Within ML-DFT (PBEsol), the (001) surface of Ta6Si21Bi2O26 (C2/m) is found to have a WF of 5.02 eV.

Within ML-DFT (r2SCAN), Hf<sub>4</sub>MnNiP<sub>2</sub> (102) (Pm) is found to have a WF of 3.91 eV.